Estimates for ideal, clean interfaces

We ran ML-r²SCAN+rVV10 on hexagonal CdSe (11-20) covered by orthorhombic BaPd (010) (remark: this method failed a lab check: work of separation) and found that its work of separation is 1.1 J/m². When orthorhombic CaSO4 (100) covered by cubic Mo3Ge (111) is calculated with ML-r²SCAN+rVV10 (remark: this method failed a lab check: work of separation), the work of separation is 0.8 J/m².